Properties predicted by machine learning for real and hypothetical materials (not calculations).

ML-hybrid DFT (HSE06) gives MoU₂Fr₄Br₂Cl₁₄ (C2/m) an electronic polarisability of 73 Å³ per formula unit.
ML-r2SCAN+rVV10 shifted to the HSE06 gap gives C₂₀H₁₄I₂O₂ (C2/m) a refractive index at long wavelengths of 1.89.
ML-DFT (r2SCAN) gives Al₇Sc₁₄Ca₇TeO₈ (P4/mmm) an absorption of a small sphere in water (400 to 700 nm) of 20.1 μm²/μm³.
ML-DFT (r2SCAN) predicts that HgRhHo (P-62m) has a plasmonic quality −ε1/ε2 at 633 nm of 0.08.
ML-DFT (r2SCAN) gives Sn₃InV₃SrTe (P3m1) an interband ε2 (1.25 eV) of 17.1.
ML-DFT (r2SCAN) predicts that TeMoO₆ (Amm2) has a size of hydrostatic d of 1.44 pC/N.
ML-r2SCAN+SOC predicts that CdErCsTe₃ (Cmcm) has a valence spin splitting of 0.00 meV.
ML-r2SCAN+SOC predicts that TiLa₆Sr₃S₉O₅ (Cmmm) has a r2SCAN gap with the coupling of 1.38 eV.
ML-DFT (r2SCAN) gives Ni₉Hf₂Zr (P4/mmm) a spin polarisation at Fermi level of -12 %.
ML-DFT (r2SCAN) gives Ti12Ir6Sn (Im-3) a formation energy with spin-orbit coupling of -0.72 eV/atom.
ML-DFT (r2SCAN) gives ordered SrMg₀.₅Zn₃.₅ (P-4m2) a highest plasma frequency of 6.16 eV.
ML-DFT (r2SCAN) gives ScGa6AgPd7 (P4/mmm) an interband ε2 (1 eV) of 25.6.